Machine-learning estimates for real and hypothetical materials

Formula & Space group & System & Functional & Remark & Result \\
\hline
cubic LaZn(100) contact on rhombohedral Bi$_2$Se$_3$(0001) & - & - & ML-r2SCAN+rVV10 with HSE06 band edges & this method failed a lab check & Schottky barrier height for electrons -0.60 eV \\
V4SiPtO14 & C2 & - & ML-DFT-HSE06 & - & estimated VBM–CBM gap 2.84 eV \\
RuNiYP$_2$ & #119 & (001) facet & ML-RPBE & - & RPBE ΔE$_{ads}$(*O) -1.38 eV \\
ZnCa$_2$AsP & #82 & - & ML-DFT-r2SCAN & - & ΔH$_f$ -1.10 eV/atom \\
Ga$_2$MgSiN$_4$ & #121 & phosphorus atom occupying a silicon lattice site (P$_{Si}$) & ML-DFT-HSE06 & further charges may be stable & (+1/0) charge transition level above the VBM 4.19 eV \\
YGa$_2$ contact to Si(111), with Pt segregation & - & - & ML-DFT-r2SCAN & - & interfacial energy per unit area (γ$_{int}$) -0.07 J/m2 \\
OsCo$_3$Ca$_2$ & #194 & (10-10) facet & ML-DFT-r2SCAN & - & r2SCAN-calculated nitrogen adsorption energy ΔE_N -1.61 eV \\
strontium phosphide & #167 & - & ML-DFT-r2SCAN & - & estimated VBM–CBM gap 1.32 eV \\
amorphous Nb2Si2O9 on Si & - & - & ML-r2SCAN with hybrid band edges & a learned potential made the glass; this method failed a lab check & CBO (Nb$_2$Si$_2$O$_9$ − Si) 0.68 eV \\
K3Zn4In2Ag3Au6 & Cmcm & - & ML-DFT-r2SCAN & - & bare plasma frequency ω$_{pl}$ 3.85 eV \\
SrTiO$_3$/BiInO$_3$ heterostructure, strained to PbHfO$_3$ (001) & - & - & an ML model of a dielectric-dependent hybrid with spin–orbit coupling & this method failed a lab check & VBO (SrTiO$_3$ − BiInO$_3$) -0.27 eV \\
ReSi on InGaAs2(001) & - & - & ML-DFT-r2SCAN & - & interfacial energy per unit area (γ$_{int}$) 1.61 J/m2 \\
NiK$_2$Br$_4$ & #139 & - & ML-DFT-r2SCAN & - & effective mass of electrons 2.00 mₑ \\
Sr$_9$Ge$_3$N$_{10}$ & #176 & - & ML-DFT-r2SCAN & - & estimated VBM–CBM gap 1.09 eV \\
As–Sb–Te–S glass (8 at.% As, 10 at.% Sb, 74 at.% Te and 8 at.% S) & - & - & ML-r2SCAN+rVV10 & a learned potential made the glass & E$_{form}$ 0.09 eV/atom \\
tetragonal RbAlF$_4$(100)/cubic Si(111) junction & - & - & ML-r2SCAN+rVV10 with HSE06 band edges & - & VBO (RbAlF$_4$ − Si) -6.17 eV \\
rubidium periodate & #62 & - & ML-DFT-r2SCAN & without LO-TO splitting & highest phonon wavenumber at q = 0 (without LO–TO splitting) 877 cm^-1 \\
Sr4NiIn & P-1 & (110) surface & ML-DFT-r2SCAN & - & vacuum work function 2.52 eV \\
InGa2AlO6 & C2/c & - & ML-DFT-r2SCAN & - & static k value 10.3 \\
RhAcO$_3$ & #62 & - & ML-DFT-r2SCAN & - & high-frequency dielectric constant ε$_∞$ (r2SCAN) 9.0 \\
Zr$_3$In contact to Ge(111) & - & - & ML-r2SCAN with HSE06 band edges & this method failed a lab check & Schottky barrier height for electrons 0.46 eV \\
Al15GeAs9Se9S & C2/c & - & ML-r2SCAN+rVV10 & - & effective mass of electrons 0.53 mₑ \\
Zn$_{0.4375}$Mg$_{0.5625}$Se$_{0.3125}$Te$_{0.6875}$/In$_{0.5625}$Ga$_{0.4375}$As$_{0.8125}$P$_{0.1875}$ heterostructure, strained to CdSe (001) & - & - & ML-HSE06 with spin–orbit coupling & this method failed a lab check & CBO (In$_{0.5625}$Ga$_{0.4375}$As$_{0.8125}$P$_{0.1875}$ − Zn$_{0.4375}$Mg$_{0.5625}$Se$_{0.3125}$Te$_{0.6875}$) -1.23 eV \\
CoFe$_2$MnP$_4$O$_{15}$ & #157 & 300 K & ML-r2SCAN+U & - & isotopically pure lattice thermal conductivity 2.64 W m⁻¹ K⁻¹ \\
1:2 ordered perovskite Ba$_3$MgNb$_2$O$_9$(10-12)/tetragonal InGaAs$_2$(100) [zincblende (110)] junction & - & - & ML-r2SCAN+rVV10 with HSE06 band edges & - & VBO (Ba$_3$MgNb$_2$O$_9$ − InGaAs$_2$) -3.37 eV \\
Tl2In10Sn3Te19 & C2 & neutral Te vacancy, Te-rich & ML-r2SCAN+rVV10 & - & formation energy E$_f$ 1.27 eV \\
anti-ThCr2Si2-type Gd$_2$BiO$_2$(101) contact on hexagonal CdSe(10-10) & - & - & ML-r2SCAN+rVV10 with HSE06 band edges & this method failed a lab check; 4f levels left out & Schottky barrier height for electrons -0.10 eV \\
Sr2Zn3In & Pmmm & - & ML-DFT-r2SCAN & - & estimated VBM–CBM gap 0.00 eV \\
Ta$_2$BaN$_4$ & #63 & - & ML-DFT-r2SCAN & - & high-frequency dielectric constant ε$_∞$ (r2SCAN) 10.4 \\
Sc2Mg2Si3 & Cmcm & neutral Si vacancy, Si-rich & ML-DFT-r2SCAN & - & formation energy E$_f$ 1.30 eV \\
Pnma La2TiO5(001) on Ia-3 AgSbF6(110) & - & - & ML-r2SCAN+rVV10 & this method failed a lab check & interface separation energy 1.22 J/m2 \\
LaSc4S6 & Cmcm & (001) surface & ML-RPBE & - & RPBE ΔE$_{ads}$(*C) 3.47 eV \\